These calculated values have been blurred a little, so none is exact

- 4H-silicon carbide (P63mc, No. 186), germanium on the silicon site next to the hydrogen interstitial: approximate HSE binding energy of the complex (Ge_Si× + H_i• → (Ge_Si–H_i)•, > 0 is attractive) 0.38 eV
- HZO (Pc, No. 7), nitrogen on the oxygen site next to an oxygen vacancy, ordered alloy structure: approximate HSE (remark: a level of N_O–v_O may be missing) binding energy of the complex (neutral pair from neutral constituents, > 0 is attractive) 2.64 eV
- wurtzite ZnO (P63mc), Ga on Zn's site next to a vacancy of Zn: approximate HSE binding energy of the complex (Ga_Zn• + V_Zn′′ → (Ga_Zn–V_Zn)′, > 0 is attractive) 1.39 eV
- diamond cubic silicon, carbon at a substitutional site next to platinum at a substitutional site: approximate HSE binding energy of the complex (C_Si× + Pt_Si× → (C_Si–Pt_Si)×, > 0 is attractive) 0.68 eV
- m-hafnium oxide, barium on the hafnium site next to tantalum on the hafnium site: approximate HSE binding energy of the complex (Ba_Hf′′ + Ta_Hf× → (Ba_Hf–Ta_Hf)′′, > 0 is attractive) 0.49 eV
- wurtzite aluminum nitride (P63mc, No. 186), calcium on the aluminum site next to zirconium on the aluminum site: approximate HSE binding energy of the complex (n-type limit, EF = Ec, > 0 is attractive) -0.26 eV
- alpha-germanium, germanium vacancy next to the oxygen interstitial: approximate HSE binding energy of the complex (V_Ge× + O_i× → (V_Ge–O_i)×, > 0 is attractive) 1.39 eV
- h-boron nitride (P63/mmc, No. 194), boron-on-nitrogen antisite defect next to the hydrogen interstitial: approximate HSE binding energy of the complex (neutral pair from neutral constituents, > 0 is attractive) 2.45 eV